Estimated by a model fitted to DFT

Task: estimate the ML-predicted r2SCAN+rVV10 result for a film of CdP$_{2}$ (100) on PbSb$_{2}$O$_{6}$ (10$\bar{1}$2).
Answer: work of separation 1.3 J/m²

Q: What does ML-predicted r2SCAN+rVV10 give for a film of LiZn (110) on Ag$_{2}$O (110) (remark: this method failed a lab check: work of separation)?
A: The work of separation is 2.8 J/m².

Q: What does ML-predicted r2SCAN+rVV10 give for a film of LaSn$_{3}$ (100) on AlF$_{3}$ (10$\bar{1}$4) (remark: this method failed a lab check: work of separation)?
A: The work of separation is 0.9 J/m².

Task: estimate the ML-predicted r2SCAN+rVV10 result for a film of HoS (100) on CrB (111).
Answer: work of separation 2 J/m²